Estimated by a model fitted to DFT

polar orthorhombic HfO2 [Pca21], Lu on the Hf site next to a V_Hf vacancy / ML-HSE06 (remark: shallow levels aren't counted) / transition level below conduction band (-1/-2): 4.21 eV
ZrO2 [P21/c], Nb_i in charge state +2, monoclinic / ML-HSE06 / activation energy for migration: 2.59 eV
alpha-Al2O3 [R-3c], nearest-neighbour pair of Zn substituting for Al and Ta at a site normally held by Al / estimated HSE06 / binding energy (attraction positive) for Ta_Al(+2) + Zn_Al(0) → Ta_Al–Zn_Al(+2): 0.23 eV
3C-SiC, Cl at a C site next to P replacing a Si atom / ML-predicted HSE06 (remark: shallow levels aren't counted) / energy of the +3/+2 transition above the valence band top: 0.47 eV
β-Ga2O3, Cl substituting for O directly beside a single Cu interstitial / ML-HSE06 (remark: shallow levels aren't counted) / ε(+3/+2) measured down from the conduction band edge: 2.69 eV
AlN, +1 state of interstitially diffusing Sb, wurtzite / ML-estimated HSE06 / long-range migration barrier: 1.63 eV
wurtzite ZnO, interstitially diffusing Mo in charge state +2 / ML-HSE06 / hopping barrier for long-range diffusion: 1.16 eV
silicon, nearest-neighbor pair of a sodium interstitial and aluminum substituting for silicon / estimated HSE06 / charge-conserving binding energy for Al_Si(-1) + Na_i(+1) → Al_Si–Na_i(0): 0.57 eV